Estimated by a model fitted to DFT

At the estimated HSE06 level, As on O's site next to interstitial La in hexagonal La2O3 (remark: shallow levels aren't counted) shows a thermodynamic charge transition level (+6/+4) from the valence band of 1.63 eV. According to ML-HSE06, the Nb_Hf-W_Hf complex in monoclinic HfO2 in P21/c (remark: shallow levels aren't counted) has a ε(0/-1) above the valence band maximum of 4.49 eV.